Predictions of a model fitted to DFT for materials that may not exist (not first-principles results):

ML-DFT (r2SCAN) gives V2P (divanadium phosphide) [Pnma, no. 62] an absorption cross section per particle volume (C_abs/V) for a small sphere immersed in water, 400 to 700 nm of 13.0 μm²/μm³.
ML-DFT (r2SCAN) gives ZrLaCuAu [F-43m, no. 216] an absorption cross section per particle volume (C_abs/V) for a small sphere immersed in water, 400 to 700 nm of 22.1 μm²/μm³.
ML-DFT (r2SCAN) gives NbCoAg [P-62m, no. 189] an absorption cross section per particle volume (C_abs/V) for a small sphere immersed in water, 400 to 700 nm of 10.3 μm²/μm³.
ML-DFT (r2SCAN) predicts that Ba2Rh4InZr3 [P-4m2, no. 115] has an absorption cross section per particle volume (C_abs/V) for a small sphere immersed in water, 400 to 700 nm of 15.0 μm²/μm³.
ML-DFT (r2SCAN) predicts that Y2ZrCo2 [Immm, no. 71] has an absorption cross section per particle volume (C_abs/V) for a small sphere immersed in water, 400 to 700 nm of 13.8 μm²/μm³.
ML-DFT (r2SCAN) gives SrPdNbIn2 [P4/nmm, no. 129] an absorption cross section per particle volume (C_abs/V) for a small sphere immersed in water, 400 to 700 nm of 20.8 μm²/μm³.
ML-DFT (r2SCAN) predicts that YNiRuAl [Pmmm, no. 47] has an absorption cross section per particle volume (C_abs/V) for a small sphere immersed in water, 400 to 700 nm of 16.5 μm²/μm³.
ML-DFT (r2SCAN) gives SmAu2Ga2 [I4/mmm] an absorption cross section per particle volume (C_abs/V) for a small sphere immersed in water, 400 to 700 nm of 20.7 μm²/μm³.
ML-DFT (r2SCAN) gives Ba2Ga6Si2AgRh4 [P-3, no. 147] an absorption cross section per particle volume (C_abs/V) for a small sphere immersed in water, 400 to 700 nm of 19.6 μm²/μm³.
ML-DFT (r2SCAN) predicts that Zr10MoBi5 [I422] has an absorption cross section per particle volume (C_abs/V) for a small sphere immersed in water, 400 to 700 nm of 14.3 μm²/μm³.
ML-DFT (r2SCAN) gives Sc4ZrPt5 [P2_1/c, no. 14] an absorption cross section per particle volume (C_abs/V) for a small sphere immersed in water, 400 to 700 nm of 29.8 μm²/μm³.
ML-DFT (r2SCAN) predicts that Ca2Ga3Al4Sn [R3, no. 146] has an absorption cross section per particle volume (C_abs/V) for a small sphere immersed in water, 400 to 700 nm of 8.50 μm²/μm³.
ML-DFT (r2SCAN) gives LaGe4P8Se4 [Im-3, no. 204] an absorption cross section per particle volume (C_abs/V) for a small sphere immersed in water, 400 to 700 nm of 5.94 μm²/μm³.
ML-DFT (r2SCAN) gives RhTiTaIr2 [I-4m2, no. 119] an absorption cross section per particle volume (C_abs/V) for a small sphere immersed in water, 400 to 700 nm of 8.08 μm²/μm³.
ML-DFT (r2SCAN) predicts that GdZrSnC [P-3m1, no. 164] has an absorption cross section per particle volume (C_abs/V) for a small sphere immersed in water, 400 to 700 nm of 15.5 μm²/μm³.
ML-DFT (r2SCAN) predicts that TiSeAs [P4/nmm, no. 129] has an absorption cross section per particle volume (C_abs/V) for a small sphere immersed in water, 400 to 700 nm of 11.4 μm²/μm³.
ML-DFT (r2SCAN) gives MgIrZn11 [C2, no. 5] an absorption cross section per particle volume (C_abs/V) for a small sphere immersed in water, 400 to 700 nm of 10.7 μm²/μm³.
ML-DFT (r2SCAN) gives LaPdZnGe2 [Imm2] an absorption cross section per particle volume (C_abs/V) for a small sphere immersed in water, 400 to 700 nm of 14.9 μm²/μm³.
ML-r2SCAN+rVV10 predicts that Sc4PTe3 [Cmmm, no. 65] has an absorption cross section per particle volume (C_abs/V) for a small sphere immersed in water, 400 to 700 nm of 12.9 μm²/μm³.
ML-DFT (r2SCAN) gives Hf5Co4Ru [P4/mmm, no. 123] an absorption cross section per particle volume (C_abs/V) for a small sphere immersed in water, 400 to 700 nm of 10.0 μm²/μm³.
ML-DFT (r2SCAN) gives HfZn2Nb3 [C2/m] an absorption cross section per particle volume (C_abs/V) for a small sphere immersed in water, 400 to 700 nm of 12.6 μm²/μm³.
ML-DFT (r2SCAN) predicts that La2Pt4AlSi3 [P-4m2, no. 115] has an absorption cross section per particle volume (C_abs/V) for a small sphere immersed in water, 400 to 700 nm of 21.1 μm²/μm³.
ML-DFT (r2SCAN) gives Au7Al3 [P63mc] an absorption cross section per particle volume (C_abs/V) for a small sphere immersed in water, 400 to 700 nm of 15.0 μm²/μm³.
ML-DFT (r2SCAN) gives Sc3Pt4Si4 [P4_2, no. 77] an absorption cross section per particle volume (C_abs/V) for a small sphere immersed in water, 400 to 700 nm of 11.1 μm²/μm³.